Surrogate-model predictions

polar orthorhombic HfO2, In_Hf substitutional defect directly beside an interstitial Mn atom; ML-estimated HSE06 (remark: shallow levels aren't counted); -3/-4 transition level relative to the CBM (downward): 0.31 eV
diamond cubic Si [Fd-3m], extra H atom between lattice sites as a nearest neighbour of Cl on the Si sublattice; ML-predicted HSE06 (remark: shallow levels aren't counted); transition level above valence band (+1/0): 0.8 eV
4H-SiC, nearest-neighbor pair of a Cu atom at an interstitial site and substitutional Ti on the C sublattice; ML-estimated HSE06; reaction energy gain for Ti_C(+1) + Cu_i(+1) → Ti_C–Cu_i(+2): 0.39 eV